However they are worded, all statements below give machine-learned estimates of the named method's results, not calculations or measurements. Some random noise has been added.

Property: relaxed adhesion energy (work per area to split the interface, minimized over which surface keeps the impurity); system: a film of Ag(111) on TaN-ended ε-Fe2N-type Ta2N(11-21) with 5.9 atoms of H per square nanometre at the interface (remark: this method has passed no lab check, and failed one on pairs that react); estimated r2SCAN+rVV10 value: 2.06 J/m².
The relaxed separation work obtained with estimated r2SCAN+rVV10 for the interface between Ag(111) and MoSi2(001) (molybdenum disilicide structure) containing 1/2 ML of N (remark: this method has passed no lab check, and failed one on pairs that react) is 1.6 J/m².
[estimated r2SCAN+rVV10] The work of adhesion (energy per area to part the interface into relaxed surfaces, leaving the impurity where the energy is lower) for the In(101)/ZrO2(111) (baddeleyite structure) interface after the addition of F at a dose of 2.7e14 cm^-2 (remark: this method failed a lab check: a work of adhesion's change between two substrates) is 1.06 J/m2.
Within the estimated r2SCAN approximation, the relaxed work of separation (cost per unit area of detaching the film, with the impurity on the more favourable face) for the interface between In(101) and NiSi2(110) (fluorite structure) containing N at an areal density of 2.9 nm^-2 (remark: not checked against measurements) takes the value 0.9 J/m².
The work of separation obtained with estimated r2SCAN+rVV10 for Sn(100) on B-ended aluminium diboride-type ZrB2(0001) with Mg at 5.3 atoms per nm² trapped beneath the film (remark: this method has passed no lab check, and failed one on pairs that react) is about 1.7 J/m².
We consider TaSi2(11-21) (C40 structure) coated with In(101), with 8.7e14 H atoms per square centimetre at the boundary (remark: not checked against measurements), for which the estimated r2SCAN relaxed interfacial work of separation is 0.9 J/m².
The estimated r2SCAN+rVV10 work of adhesion (energy per area to part the interface into relaxed surfaces, leaving the impurity where the energy is lower) for a layer of Ga(010) on a substrate of NiSi2(110) (fluorite structure) with Cl at 0.62 monolayer coverage sandwiched between them (remark: this method has passed no lab check, and failed one on pairs that react) is 0.89 J/m².
Evaluating the relaxed adhesion energy (work per area to split the interface, minimized over which surface keeps the impurity) for Au(111) on TiO2-ended cubic perovskite-type SrTiO3(001) with H impurities at 2.2e14 cm⁻² between them (remark: this method failed a lab check: a work of adhesion's change between two substrates) with estimated r2SCAN+rVV10 gives 0.7 J/m2.
For the relaxed work of separation (impurity left on the energetically preferred surface) for the Ir(001)/ZnO(10-10) (wurtzite structure) boundary decorated with a sheet density of 1.2e15 Al atoms per cm² (remark: this method failed a lab check: a work of adhesion's change between two substrates), the estimated r2SCAN+rVV10 value is 3.0 J/m².
Modelling the NiAl(110)-on-HfSi2(101) (C49 structure) interface carrying P impurities at 4.0e14 cm⁻² (remark: this method has passed no lab check, and failed one on pairs that react) with estimated r2SCAN+rVV10, one finds that the relaxed work of separation (impurity left on the energetically preferred surface) is about 2.5 J/m2.
Within the estimated r2SCAN approximation, the work of separation (relaxed separated slabs minus the joined interface, per unit area, with the impurity on its preferred side) for MoSi-ended Mo3Si(001) (A15 structure) coated with Cu(111), with an amount of N equivalent to 3/4 ML at the boundary (remark: not checked against measurements) takes the value 1.72 J/m2.
For Cu(001) on SiO2(101) (α-cristobalite structure) with a sheet density of 1.2e15 Cl atoms per cm² trapped beneath the film (remark: this method failed a lab check: a work of adhesion's change between two substrates), the relaxed film-substrate work of separation at the estimated r2SCAN+rVV10 level of theory is 0.49 J/m2.
Estimated relaxed adhesion energy (work per area to split the interface, minimized over which surface keeps the impurity) for Pd(111)/rock salt-type TiN(110) with H at 9.1 atoms per nm² between film and substrate (remark: this method has passed no lab check, and failed one on pairs that react) (estimated r2SCAN+rVV10): 2.5 J/m2.
Result for TiN(001) on PtSi(111) (MnP structure) with 0.57 ML of H trapped beneath the film (remark: this method has passed no lab check, and failed one on pairs that react), estimated r2SCAN+rVV10 level, work of separation (relaxed separated slabs minus the joined interface, per unit area, with the impurity on its preferred side): about 0.3 J/m².
In estimated r2SCAN, the work of separation after relaxation associated with NbB(111) (CrB structure) covered first with H at 0.40 monolayer coverage and then with RuAl(110) (remark: not checked against measurements) is 3.0 J/m2.
The work of separation (relaxed, with the impurity staying on whichever surface gives the lower energy) that estimated r2SCAN assigns to Be(0001)/MoB2(10-14) (rhombohedral MoB2 structure) with B at a dose of 4.3e14 cm^-2 between film and substrate (remark: not checked against measurements) is about 2.3 J/m2.
For the relaxed adhesion energy (work per area to split the interface, minimized over which surface keeps the impurity) for Au(111) on O-ended PdCoO2(0001) (delafossite structure) with 12.5 B atoms per square nanometre where the two meet (remark: not checked against measurements), the estimated r2SCAN value is 1.3 J/m2.
If estimated r2SCAN+rVV10 is used for the CoAl(110)/WSi-ended W5Si3-type W5Si3(110) stack with Cr at 0.42 monolayer coverage between the layers (remark: this method has passed no lab check, and failed one on pairs that react), the resulting work of separation (relaxed separated slabs minus the joined interface, per unit area, with the impurity on its preferred side) is 3.9 J/m².
